Estimates, from a fitted model

# ML-estimated elastic constant C11 [GPa]; ML-estimated volume per atom [Å³]; ML-estimated formation enthalpy [eV/atom]; ML-estimated shear modulus [GPa]
indium hydride InH is 48.6, 17.6, 0.16, 13.6
ZrB<sub>0.188</sub>C<sub>0.752</sub> is 428, 13.3, -1.06, 158
NaP(HSe<sub>2</sub>)<sub>2</sub> is 29.2, 22, -0.36, 6.9
thulium gadolinium telluride Tm<sub>0.48</sub>Gd<sub>0.48</sub>Te is 116, 29, -1.63, 25.2
Mo<sub>0.948</sub>Al<sub>0.954</sub>B<sub>0.06</sub>Si<sub>1.038</sub> is 328, 14.1, -0.42, 116
molybdenum dinitride is 485, 9.7, -0.25, 186
Sc2Al6Cu4Ru3 is 230, 14.5, -0.54, 73
lithium zinc chloride Li<sub>3</sub>ZnCl<sub>5</sub> is 41.7, 19.4, -1.92, 14.6
CuSiMo is 327, 13.2, -0.29, 103
Cu<sub>0.32</sub>Bi<sub>1.94</sub>Sb<sub>0.06</sub>Se<sub>3</sub> is 67, 28, -0.32, 17.0
intermetallic Dy<sub>3</sub>Au<sub>2</sub>Ni<sub>6</sub> is 188, 16.1, -0.47, 54
barium lanthanum tantalum sulfide Ba<sub>2</sub>LaTaS<sub>6</sub> is 98, 26, -2.01, 25.1
Ce3Pr2Tm3Ti2O16 is 241, 13.8, -3.76, 66
intermetallic Cd<sub>2</sub>Sn is 67, 26, -0.01, 16.3
LaAgBiF7 is 108, 14.4, -2.91, 25.0
Zr2Ni3Sn3Se13 is 77, 23, -0.72, 22.6
niobium phosphide Nb<sub>4</sub>P<sub>3</sub> is 325, 16.0, -0.91, 101
zirconium hafnium carbide Zr<sub>0.95</sub>Hf<sub>0.05</sub>C<sub>0.94</sub> is 464, 13.3, -1.07, 168
intermetallic GaCo<sub>3</sub> is 220, 11.7, -0.17, 60
intermetallic Be<sub>11.76</sub>Zn<sub>0.24</sub>W is 328, 8.7, -0.09, 136
silver hexafluoroarsenate is 30.8, 14.0, -2.02, 7.1
intermetallic MnMoCo is 272, 12.9, -0.06, 93
Li<sub>3</sub>P<sub>6</sub>N<sub>11</sub> is 225, 10.1, -0.76, 87
Al3Zn3Ga12As17 is 124, 22, -0.45, 44.0